Q: What does ML-r2SCAN give for FeNiGa12 (Amm2)?
A: The DOS at EF is 0.294 per eV per atom.

Task: estimate the ML-r²SCAN+rVV10 result for CuGeTeSe4 (Imma, #74).
Answer: DOS at EF 0.380 per eV per atom

Task: estimate the ML-r2SCAN result for Hf3ScGaPd7 (P-1, #2).
Answer: DOS at EF 0.476 per eV per atom

Q: What does ML-r²SCAN+rVV10 give for TbZr6Te3Se8 (Pm, #6)?
A: The DOS at EF is 0.370 per eV per atom.

Task: estimate the ML-r2SCAN result for Te2AuU2 (I4/mmm, #139).
Answer: DOS at EF 0.517 per eV per atom

Q: What does ML-r2SCAN give for Ta6Bi5Sb (Immm)?
A: The DOS at EF is 0.545 per eV per atom.

Task: estimate the ML-r2SCAN result for Sr4Y2Hf3Ga3C3 (P4/mmm, #123).
Answer: DOS at EF 0.373 per eV per atom

Task: estimate the ML-r2SCAN result for HoTi3B6IrPt (Pnma, #62).
Answer: DOS at EF 0.282 per eV per atom

Task: estimate the ML-r2SCAN result for HoCuIn (P-62m, #189).
Answer: DOS at EF 0.382 per eV per atom

Task: estimate the ML-r2SCAN result for Ti6SnSi2 (Immm).
Answer: DOS at EF 0.588 per eV per atom

Q: What does ML-r2SCAN give for Hf2Co2Mg2ZnSi (P-4m2)?
A: The DOS at EF is 0.310 per eV per atom.

Q: What does ML-r2SCAN give for Rh4NiAg3 (R-3m)?
A: The DOS at EF is 0.88 per eV per atom.

Task: estimate the ML-r2SCAN result for Mn8Au2In3 (Pnma, #62).
Answer: DOS at EF 0.521 per eV per atom

Q: What does ML-r2SCAN give for TmIrSn2 (P-1, #2)?
A: The DOS at EF is 0.257 per eV per atom.

Task: estimate the ML-r2SCAN result for Zr3CuAl3 (Imm2, #44).
Answer: DOS at EF 0.651 per eV per atom

Q: What does ML-r2SCAN give for Sc2Ni5Si (Pbam, #55)?
A: The DOS at EF is 0.556 per eV per atom.